According to ML-r2SCANh, Ba₂HfNb₂O₆(BO₃)₂ (space group R3̄) has a clamped-ion dielectric permittivity ε(∞) of 3.6. At the ML-r2SCAN level, Nd₂BiO₃F₃ (space group C2) shows a clamped-ion dielectric permittivity ε(∞) of 3.9. At the ML-HSE06 level, Be₃Te₅ (space group P4₂/mmc) shows a clamped-ion dielectric permittivity ε(∞) of 8. According to ML-r2SCAN, Li₂MgCdGa₂P₄ (space group I4₁/amd) has an electronic part of the relative permittivity at the r²SCAN level of 9. According to ML-r2SCAN and r2SCAN+rVV10, CsErNb₆Br₁₈ (space group P3̄1c) has a clamped-ion dielectric permittivity ε(∞) of 5.4. At the ML-HSE06 level, SiBrCl₂ (space group C2/m) shows a clamped-ion dielectric permittivity ε(∞) of 2.7. At the ML-HSE06 level, LuZn2O4 (space group C2/c) shows a clamped-ion dielectric permittivity ε(∞) of 4.3. At the ML-r2SCAN and r2SCAN+rVV10 level, KCuS₂ (space group C2/c) shows a clamped-ion dielectric permittivity ε(∞) of 5.8. At the ML-r2SCAN and r2SCAN+rVV10 level, CuCa2AlTe4 (space group I-42m) shows a clamped-ion dielectric permittivity ε(∞) of 6.8. According to ML-HSEsol, Li3SrP2 (space group C2/m) has a clamped-ion dielectric permittivity ε(∞) of 6.7. According to ML-r2SCAN, Na2Ac2HgGeS7 (space group Cc) has an electronic part of the relative permittivity at the r²SCAN level of 5.3. According to ML-HSE06, Ba₂LuCl₇ (space group P2₁/c) has a clamped-ion dielectric permittivity ε(∞) of 3.1. According to ML-HSE06, on the structure from r2SCAN+rVV10, ScSb (space group F-43m) has a high-frequency dielectric constant (HSE06) of 7.8. According to ML-HSE06, Lu₂Mg₅O₈ (space group I4/mmm) has a clamped-ion dielectric permittivity ε(∞) of 3.3. According to ML-r2SCAN, BaRa₇Pd₈O₂₄ (space group Cmcm) has an electronic part of the relative permittivity at the r²SCAN level of 6.1. At the ML-r2SCAN level, Bi₄V₂O₁₁ (space group Cm) shows a clamped-ion dielectric permittivity ε(∞) of 5.3.